Formula  Space group  Method  Result
ordered AuCd0.5Zn0.5  No. 162  ML-r²SCAN  isochoric specific heat at 298 K 0.17 J/(g K)
ordered Sr0.5Ca0.5Mg0.5Zn2.5  No. 63  ML-r²SCAN  lowest plasma frequency 3.5 eV